Estimated by a model fitted to DFT

formula & functional & remark & work of separation [J/m^2] \\
\hline
tetragonal indium(110) deposited on monoclinic magnesium tungstate (010) & surrogate r2SCAN+rVV10 & this method failed a lab check: work of separation & 0.31 \\
Pmn21 WTe2(001) on Cmcm CaTi2O4(010) & surrogate r2SCAN+rVV10 & - & 0.78 \\
Pm-3m Ni3Ge(100) on P63/mcm Ti5Si3(10-10) & surrogate r2SCAN+rVV10 & - & 5.71 \\
trigonal ditantalum nitride (11-2-1) deposited on monoclinic indium niobate (010) & surrogate r2SCAN+rVV10 & this method failed a lab check: work of separation & 2.34 \\
potassium(110)–lead tungstate (101) interface & surrogate r2SCAN+rVV10 & this method failed a lab check: a work of adhesion's change between two substrates & 0.76 \\
orthorhombic zirconium digermanide (010) deposited on orthorhombic Bi2Al4O9(010) & surrogate r2SCAN+rVV10 & this method failed a lab check: work of separation & 1.53 \\
cubic ScPt(111) deposited on orthorhombic chromium tetraboride (001) & surrogate r2SCAN+rVV10 & - & 3.19 \\
F-43m InP(110) on P-43n Ag3PO4(110) & surrogate r2SCAN+rVV10 & - & 1.17 \\
tetragonal VNi3(001) deposited on cubic tin telluride (100) & surrogate r2SCAN+rVV10 & this method failed a lab check: work of separation & 2.39 \\
cubic cobalt monosilicide (110) deposited on hexagonal carbon(0001) & surrogate r2SCAN+rVV10 & - & 0.34 \\
cubic LaRu2(100) deposited on tantalum nitride (10-11) [P-62m] & surrogate r2SCAN+rVV10 & - & 3.49 \\
cubic PtAl(110) deposited on hexagonal Zr5Si3(10-10) & surrogate r2SCAN+rVV10 & - & 3.95 \\
cubic niobium monoxide (100) deposited on tetragonal titanium trialuminide (001) & surrogate r2SCAN+rVV10 & - & 3.7 \\
monoclinic tantalum triselenide (001) deposited on trigonal praseodymium(III) oxide (0001) & surrogate r2SCAN+rVV10 & this method failed a lab check: work of separation & 0.81 \\
P-3m1 PdTe2(0001) on P63/mmc La(0001) & surrogate r2SCAN+rVV10 & - & 2.39 \\
tetragonal TaMoN(001) deposited on titanium disilicide (021) [Cmcm] & surrogate r2SCAN+rVV10 & - & 1.57 \\
Pm-3m LaSn3(111) on P-3m1 Ba3MgNb2O9(0001) & surrogate r2SCAN+rVV10 & this method failed a lab check: work of separation & 1.21 \\
I4/mcm Mo5Ge3(110) on P6/mmm NbAu2(10-10) & surrogate r2SCAN+rVV10 & - & 4.43 \\
Ir(001) on Ta2C(01−12) (anti-CdI2 structure) & surrogate r2SCAN+rVV10 & this method has passed no lab check, and failed one on pairs that react & 5.51 \\
hexagonal molybdenum phosphide (10-10) deposited on orthorhombic platinum dioxide (110) & surrogate r2SCAN+rVV10 & this method failed a lab check: work of separation & 3.1 \\
hexagonal AlTi4N3(0001) deposited on tetragonal MnGa(001) & surrogate r2SCAN+rVV10 & - & 4.25 \\
cubic ZrRu(100) deposited on cubic cesium lead fluoride (100) & surrogate r2SCAN+rVV10 & this method failed a lab check: work of separation & 1.79 \\
orthorhombic zirconium digermanide (001) deposited on cubic potassium magnesium fluoride (100) & surrogate r2SCAN+rVV10 & this method failed a lab check: work of separation & 0.63 \\
cubic trinickel silicide (111) deposited on cubic NdHg(111) & surrogate r2SCAN+rVV10 & - & 2.67 \\